Predictions of a model fitted to DFT (not calculations):

Compound	Symmetry	Functional	Result
BeZn2Te2O	P-1, no. 2	ML-HSEsol	ρ_calc 5.59 g cm⁻³
B10H8N4O3Pu	P21, no. 4	ML-r²SCAN+rVV10	electron effective mass for density of states calculations 6.0 m_0